Learned estimates of DFT results for possibly hypothetical materials:

With ML-r²SCAN, we obtain for the tantalum antimonide TaSb (P6̄m2, no. 187) (remark: without LO-TO splitting) a maximum zone-center phonon frequency (no LO-TO splitting) of 202 1/cm.

Calculations on amorphous 70Al₂O₃-30P₂O₅ (mol%) with ML-r2SCAN+rVV10 (remark: a learned potential made the glass) yield an E-modulus of 104 GPa.